ML-DFT-LDA gives a (103) slab of tetragonal Hf-Sn compound Hf$_2$Sn (space group I4/mcm, tetragonal) a work function of 4.19 eV.